Estimates, from a fitted model

Columns: ML-estimated band gap E_g [electronvolts]; ML-estimated mean atomic volume [Å³ per atom]; ML-estimated fusion temperature [K]; ML-estimated bulk modulus K [GPa]
Pb0.4Cu0.114Ba0.186Sr0.3MoO4: 2.4, 14.83, 1339, 65
Sr1.37La0.63CrWO6: 0.9, 12.41, 2066, 150
Bi2Mg3Se7: 1.0, 25.5, 1169, 42
PdFCl: 2.3, 17.89, 765, 39
AgYSe0.05S3.95O10: 3.5, 15.19, 704, 30
Cs2NbCu0.15Ag0.85S4: 2.6, 31.9, 1122, 18
ReVS4: 0.77, 17.30, 1344, 55
Bi2InLaCl2O5: 2.7, 17.37, 1323, 70
PtLa2SrSe5S: 1.1, 25.3, 1513, 62
Sc1.98Al0.02Se3: 1.5, 23.8, 1776, 57
Sn0.85Si0.15FeCu2Se4: 1.2, 22.8, 975, 61
P2Sn: 0.9, 20.5, 930, 52
ZrSi0.3Ge0.7Te4: 0.56, 29.4, 1180, 30
Cd0.25Pb0.75O: 2.4, 18.40, 1131, 37
Pb0.93Cd0.07I2: 2.4, 41.0, 664, 15
AlDySr2O6: 4.3, 12.87, 2105, 140